However they are worded, all statements below give machine-learned estimates of the named method's results, not calculations or measurements. Some random noise has been added.

For interstitial Al at an interface site in the NbN/Ge(001) stack (remark: an idealized interface), ML-estimated r2SCAN gives the segregation energy (dopant energy at the best interface site minus that inside the semiconductor) as -2.3 eV.
ML-estimated r2SCAN minimum segregation energy (interface minus semiconductor interior, at the most favourable site) for substitutional Bi at the Si(110) face beneath a layer of YPt2 (remark: an idealized interface): -1.3 eV.
Checked the ML-estimated r2SCAN dopant segregation energy (positive if the dopant prefers the semiconductor interior to every interface site) for Mg on a host lattice site at the interface of Si(001) with an overlayer of LaGe (remark: an idealized interface) and got -2.1 eV.
According to ML-estimated r2SCAN, the segregation energy per atom (most stable interface position minus a position inside the semiconductor) for an interstitial Zn atom at the junction of ZrIr3 and SiGe(001) (remark: an idealized interface) equals -2.5 eV.
As for the C interstitial at the junction of Yb3Si5 and SiGe(001) (remark: an idealized interface), the solute segregation energy (energy with the dopant at its preferred interface site less that with it in the semiconductor) with ML-estimated r2SCAN comes out at -2.44 eV.
The ML-estimated r2SCAN prediction for the best-site segregation energy (interface minus semiconductor interior) of the Ni_i defect placed at the Hf (hcp)-on-SiGe(001) interface (remark: an idealized interface) is about -2.12 eV.
If ML-estimated r2SCAN is used for an extra C atom between lattice sites at the plane of contact between Os and Ge(111) (remark: an idealized interface), the resulting dopant segregation energy is -2.7 eV.
In the ML-estimated r2SCAN description of the Pt3In/Si(001) heterointerface hosting one Se atom in place of a host Si atom (remark: an idealized interface), the dopant segregation energy (positive if the dopant prefers the semiconductor interior to every interface site) is -1.9 eV.
What does ML-estimated r2SCAN give for the dopant segregation energy (positive if the dopant prefers the semiconductor interior to every interface site) of substitutional Sn at the buried interface of Bi (arsenic type)-covered Si(111) (remark: an idealized interface)? about -0.6 eV.
Estimated best-site segregation energy for an interface between LaGe (relaxed from COD 7222537) and Si(110) containing an extra Sc atom between lattice sites (remark: an idealized interface) (ML-estimated r2SCAN): -2.2 eV.
The ML-estimated r2SCAN data give the segregation energy per atom (most stable interface position minus a position inside the semiconductor) for substitutional Si on the Ge site at the plane of contact between GdSi2 and Ge(111) (remark: an idealized interface) as about -0.1 eV.
In the ML-estimated r2SCAN description of the S-on-Ge substitution at the junction of amorphous Lu0.8Nb0.2O1.7 and Ge(001) (remark: an idealized interface; a learned potential made the glass), the segregation energy (negative when the best interface site is more stable than a site inside the semiconductor) is -1.19 eV.
Note that the ML-estimated r2SCAN interface segregation energy (referenced to the dopant inside the semiconductor, negative if the best interface site attracts it) for one Se atom in place of a host Si atom at the plane of contact between Gd (hcp) and Si(001) (remark: an idealized interface) is -4.4 eV.
System: As occupying one Si site where amorphous Ba0.8La0.2O1.1 meets Si(001) (remark: an idealized interface; a learned potential made the glass); functional: ML-estimated r2SCAN; best-site segregation energy: about -0.27 eV.
The ML-estimated r2SCAN number for the solute segregation energy (energy with the dopant at its preferred interface site less that with it in the semiconductor) of Ga substituting for Si sitting between the Pd2Ge (Fe2P type) film and the Si(111) surface (remark: an idealized interface) is -0.6 eV.
In ML-estimated r2SCAN, the dopant segregation energy associated with interstitial F at the interface that Si(111) forms with Mo3Ge (remark: an idealized interface) is -1.32 eV.
For substitutional Si sitting between the V3Ge film and the Ge(110) surface (remark: an idealized interface), the dopant segregation energy (best interface site relative to the semiconductor interior, negative if the interface is preferred) at the ML-estimated r2SCAN level of theory is -0.6 eV.
